Machine-learning estimates for known or invented materials (not calculations).

When glassy indium hafnium oxide (In0.9Hf0.1O1.55) is calculated with ML-r²SCAN+rVV10 (remark: a learned potential made the glass), the energy of formation ΔEf is -2.0 eV per atom.